Pd₃Cd₂O₈ (Pnnm); ML-r2SCAN+U; predicted energy gap 1.12 eV
Sn₂AlMg₂Y₃Ca₃ (I4/mmm); ML-r2SCAN; predicted energy gap 0.00 eV
MgZn₆Ca₁₂ (P2₁/m); ML-r2SCAN; predicted energy gap 0.00 eV
CrRh₂Ge (Fm-3m); ML-r2SCAN; predicted energy gap 0.00 eV
Ru₃CuCa₄O₁₂ (P-1); ML-r2SCAN; predicted energy gap 0.04 eV
AuKBSe₃ (C2/m); ML-r2SCAN+rVV10; predicted energy gap 0.73 eV
calcium bromide (P2₁/m); ML-r2SCAN+rVV10; predicted energy gap 4.92 eV
C₄H₆N₆O₅ (P2₁); ML-r2SCAN+rVV10; predicted energy gap 2.51 eV